None of the values below was calculated or measured; each is a machine-learned estimate of what the named method would yield. Some random noise has been added.

In the estimated DFT (r2SCAN) description of Ag(001) on MgF2(100) with 3.6 atoms/nm² of O between them (remark: not checked against measurements), the relaxed work of separation (impurity left on the energetically preferred surface) is 0.44 J m⁻².
Within estimated DFT (r2SCAN), the relaxed separation work (lower of the values for leaving the impurity on the film or on the substrate) for an overlayer of Rh(111) on VN(001) with H at a coverage of 0.19 ML at the buried interface (remark: not checked against measurements) comes to 1.5 J m⁻².
Applied to the interface between RuAl(110) and NiGe(011) containing B impurities at 4.9e14 cm⁻² (remark: not checked against measurements), estimated DFT (r2SCAN) gives the separation energy per unit area (after relaxation, impurity kept on the side that minimizes the energy) as 2.5 J m⁻².
Going by estimated r2SCAN+rVV10, the relaxed adhesion energy (work per area to split the interface, minimized over which surface keeps the impurity) for Cu(111) on Ti-terminated Ti2SC(0001) with O impurities at 1.3e15 cm⁻² between them (remark: this method has passed no lab check, and failed one on pairs that react) should be 0.9 J m⁻².
This section concerns CoAl(110) on Ta-terminated tungsten carbide-structured TaN(10-11) with Cl at a coverage of 2/3 ML trapped beneath the film (remark: this method has passed no lab check, and failed one on pairs that react), whose work of adhesion (energy per area to part the interface into relaxed surfaces, leaving the impurity where the energy is lower) in estimated r2SCAN+rVV10 is about 1.83 J m⁻².
Estimated r2SCAN+rVV10 predicts the relaxed work of adhesion for Cu(111) on ZrO2-terminated BaZrO3(001) with S at a dose of 1.1e15 cm^-2 between them (remark: this method failed a lab check: a work of adhesion's change between two substrates) to be 0.5 J m⁻².
The relaxed film-substrate work of separation that estimated r2SCAN+rVV10 assigns to the Pb(111)/MgF2(110) interface with S at a coverage of 0.57 ML (remark: this method failed a lab check: a work of adhesion's change between two substrates) is about 0.7 J m⁻².
Q: What is the estimated DFT (r2SCAN) relaxed work of separation (cost per unit area of detaching the film, with the impurity on the more favourable face) for Y-terminated YB2(11-21) covered first with C at 3/4 monolayer coverage and then with Ba(110) (remark: not checked against measurements)? A: 1.41 J m⁻².
According to estimated r2SCAN+rVV10, the relaxed separation work for Ta(110) deposited over Cl at a dose of 1.3e15 cm^-2 on Pd2Si(10-11) (remark: this method has passed no lab check, and failed one on pairs that react) equals about 0.5 J m⁻².
Modelling the Re(0001)/MgO(110) boundary decorated with S at 0.31 monolayer coverage (remark: this method failed a lab check: a work of adhesion's change between two substrates) with estimated r2SCAN+rVV10, one finds that the relaxed interfacial work of separation is 0.91 J m⁻².
Next is the Pd(111)/SrSnO3(001) stack with 6.5e14 H atoms per square centimetre between the layers (remark: this method failed a lab check: a work of adhesion's change between two substrates), where estimated r2SCAN+rVV10 puts the relaxed work of separation at about 1.27 J m⁻².
Q: What is the estimated r2SCAN+rVV10 relaxed work of adhesion for the Pb(111)/Hf-terminated HfB2(0001) boundary decorated with 7.8 O atoms per square nanometre (remark: this method has passed no lab check, and failed one on pairs that react)? A: 0.7 J m⁻².
We consider N-terminated Ta2N(11-21) covered first with N at 1/4 monolayer coverage and then with Ag(111) (remark: this method has passed no lab check, and failed one on pairs that react), for which the estimated r2SCAN+rVV10 work of separation (relaxed separated slabs minus the joined interface, per unit area, with the impurity on its preferred side) is 1.4 J m⁻².
Method: estimated DFT (r2SCAN); property: relaxed interfacial work of separation; structure: the Pb(001)/TaSi2(10-11) interface with 9.9e14 O atoms per square centimetre (remark: not checked against measurements); value: 0.1 J m⁻².
According to estimated DFT (r2SCAN), the relaxed film-substrate work of separation for the Cd(0001)-on-CoSi(110) interface carrying 11.1 atoms/nm² of Ti (remark: not checked against measurements) equals 1.8 J m⁻².
The relaxed work of separation obtained with estimated DFT (r2SCAN) for Au(111) on Ta3N5(011) with P at an areal density of 12.5 nm^-2 between them (remark: not checked against measurements) is 1.06 J m⁻².
Method: estimated DFT (r2SCAN); property: relaxed interfacial work of separation; structure: Ba(110) deposited over a sheet density of 8.3e14 F atoms per cm² on VC(110) (remark: not checked against measurements); value: about 1.7 J m⁻².
